Approximate values from a learned model for materials that may not exist:

[ML-hybrid DFT (HSE06)] Ni2Bi3Pd4 (space group C2/m): estimated energy gap = 0.00 eV
[ML-DFT (r2SCAN)] Pd3Sn2Ga3Y4 (space group F-43m), (110) slab: ΔE_F* (r2SCAN) = -2.80 eV
[ML-r2SCAN with HSE06 band edges] zinc thiogallate (space group I-4), nitrogen replacing sulfur, growth conditions most conducive to defect formation (remark: further charges may be stable): formation energy (E_F = E_g/2) = 2.12 eV
[ML-r2SCAN+rVV10 with HSE06 band edges] YAg(111)/ZrSe2(0001) contact (remark: this method failed a lab check): φ_Bn = 0.18 eV
[an ML model of the study of a defect (r2SCAN, against HSE06's band edges)] boron carbide (space group Cm), beryllium replacing boron (remark: further charges may be stable): energy of formation of the defect with the Fermi energy at the gap centre, in the growth limit that favours it = 0.46 eV
[ML-PBE0] BiRa2HBr2F4 (space group P6_3mc) (remark: without LO-TO splitting): top zone-centre optical mode = 1713 cm-1
[ML-r2SCAN+rVV10] amorphous B58La25Zr17 oxide (remark: a learned potential made the glass): Young's modulus = 74 GPa
[ML-DFT (r2SCAN)] Sc2SiTe (space group R-3m): bare plasma frequency ω_pl = 2.42 eV
[ML-r2SCAN+rVV10 with HSE06 band edges] film of Al(001) on LaScO3(010) (orthorhombic perovskite structure): φ_Bn = 2.15 eV
[ML-r2SCAN+rVV10] CdMgRb2P2 (space group Ibam): m_e* = 0.220 m_0
[ML-DFT (r2SCAN)] amorphous SiO2/HfO2 with a mixed-oxide dipole layer (75% Al, 25% Sc) (remark: a learned potential made the glass; this method failed a lab check; the HfO2 is largely crystalline): threshold voltage shift = 0.070 V
[ML-DFT (r2SCAN)] BaNi3Ge2 (space group P63/mmc), (21-31) surface: surface energy γ = 1.14 J/m2
[ML-r2SCAN on a learned potential's paths] lanthanum niobate (space group I4_1/amd), migration of the lanthanum vacancy, ion charge: 3, path: the easiest: migration energy barrier = 1.99 eV
[ML-r2SCAN+rVV10] VIr3(110) on an AlInN2(110) [wurtzite (10-10)] substrate (remark: this method failed a lab check): ideal work of separation = 3.19 J/m2
[an ML model of a learned potential] amorphous Si-Al-Y-O-N (cation ratio Si:Al:Y = 64:31:5, N/(N+O) = 0.28): mass density (ρ) = 2.82 g/cm3
[ML-r2SCAN+rVV10 with HSE06 band edges] film of Ni(111) on CaCO3(10−14) (calcite structure): φ_Bn = 3.71 eV
[ML-r2SCAN+rVV10] Ga4Sb3N (space group I-42m) (remark: without LO-TO splitting): top zone-centre optical mode = 435 cm-1
[ML-DFT (r2SCAN)] CuMg2P2O8 (space group P-1): shear modulus G = 50 GPa
[ML-DFT (r2SCAN)] amorphous Bi-O-N (N/(N+O) = 0.13) (remark: a learned potential made the glass): low-frequency dielectric constant = 25.7
[ML-DFT (r2SCAN)] Sc (space group Fm-3m), dilute Ba solute: E_sol relative to the pure solute element = 2.02 eV
[ML-hybrid DFT (HSE06)] Ti14Sc3TeS18 (space group P-1): ε_inf = 12.6
[ML-r2SCAN+rVV10] film of Rh(111) on Sr-terminated SrHfO3(010) (orthorhombic perovskite structure) (remark: this method failed a lab check): ideal work of separation = 1.13 J/m2
[ML-DFT (r2SCAN)] Be2Ge2AsP3 (space group Pc): ΔH_f = -0.31 eV atom⁻¹
[ML-r2SCAN+rVV10] I4/mmm Ba4As2O(001) on Pca21 CoAsS(100), fit 2 (remark: this method failed a lab check): ideal work of separation = 1.07 J/m2
[ML-DFT (r2SCAN)] Li12Na3KSi4O16 (space group P-1), (001) slab: surface energy γ = 0.73 J/m2
[ML-hybrid DFT (HSE06)] BeSiAs2 (space group Pmc2_1): estimated energy gap = 1.18 eV
[ML-DFT (r2SCAN)] amorphous Ni–Hf–Si (86 at.% Ni, 10 at.% Hf and 4 at.% Si) (remark: a learned potential made the glass): mass density (ρ) = 9.99 g/cm3
[ML-r2SCAN+U and HSE06] MgTa2O6 (space group Pmn21): ε_inf = 4.46
[ML-r2SCAN with HSE06 band edges] Ti4P3 on AlGaN2(10-10) (remark: this method failed a lab check): φ_Bn = 1.60 eV
[ML-DFT (r2SCAN)] Au2La2Ge3 (space group Cmcm): bare plasma frequency ω_pl = 2.48 eV
[ML-r2SCAN+rVV10 with HSE06 band edges] film of K(110) on Ca-terminated CaSnO3(010) (orthorhombic perovskite structure): φ_Bn = 0.13 eV
[ML-r2SCAN+rVV10] BiAg2KH4I4 (space group P1): m_e* = 0.74 m_0